Rb2U2PuS6 (C2/m)
functional: ML-r²SCAN+rVV10
root-mean-square Fermi velocity: 1.03 ×10⁵ m/s

rhombohedral CsICl2(01-12)/tetragonal AlGaAs2(100) [zincblende (110)] stack
functional: ML-r²SCAN+rVV10
minimum atom–atom distance between film and substrate: 2.17 Å

Ca2Rh3Ge (P213)
functional: ML-r2SCAN
reflectance at 633 nm: 59.0 %

Sm2SiTePd2 (P4mm)
functional: ML-r2SCAN
transverse sound velocity: 2.11 km/s

K2LiAu3F12 (R-3m)
functional: ML-r²SCAN shifted to the HSE06 gap
E_onset (direct absorption, α = 10/μm): 5.92 eV

SrMn4B (P6/mmm)
functional: ML-r2SCAN
color coordinate L*: 74.2

ZrGe4O10 (P-1)
functional: ML-r²SCAN+rVV10
largest gap in the phonon spectrum: 7 cm^-1

Ca2La3Al6Cu10 (Pm-3)
functional: ML-r2SCAN
resistivity–mean free path product (ρλ): 26.4 ×10⁻¹⁶ Ω m²

PdCu2Se2 (P-421m)
functional: ML-r2SCAN
volume: 17.7 Å3/atom

Ho5CoBi2 (Pnma)
functional: ML-r²SCAN+rVV10
remark: 4f moments left out
maximum on-site magnetic moment: 0.84 μ_B

Ti2NbBi6 (C222)
functional: ML-r2SCAN
C13: 48 GPa

CuNbO4 (I41md)
functional: ML-r2SCAN
maximum on-site magnetic moment: 0.90 μ_B

RbInCr2O8 (P-3m1)
functional: ML-r2SCAN
energy separation to the next conduction band: 0.05 eV

K3SbSe4 (I-43m)
functional: ML-r²SCAN + SOC
r²SCAN bandgap including SOC: 1.70 eV

geminite (CuHAsO4·H2O), at 300 K
functional: ML-r²SCAN+U
heat-capacity-weighted anharmonic linewidth (% of frequency): 3.43

MnO2AgAs (P4/mmm)
functional: ML-r2SCAN
ε2 at 0.75 eV excluding the intraband (Drude) term: 9.2

NaSbBr4 (C2/c)
functional: ML-r²SCAN+rVV10
valence-band separation Ev1 − Ev2: 0.017 eV

InRuIrAu (P-6m2)
functional: ML-r2SCAN
average elastic wave velocity vm: 2.19 km/s

LaScCd (P4/nmm)
functional: ML-r2SCAN
ratio of bulk modulus to shear modulus: 2.17

DyTlSb2 (P4/nmm)
functional: ML-r2SCAN
smallest principal plasma frequency: 2.70 eV

Mg4Ti4S11 (Pm)
functional: ML-r²SCAN+U
C44: 32.6 GPa

Al2In2CuAg3Se8 (C2/c)
functional: ML-r²SCAN+rVV10
energy separation to the next conduction band: 0.90 eV

Mn2Sn2PAs3 (110) (C2), from the bulk band edges
functional: ML-r²SCAN+rVV10
EA: 4.41 eV

Sc3MoS8 (R3m)
functional: ML-r2SCAN
root-mean-square Fermi velocity: 1.90 ×10⁵ m/s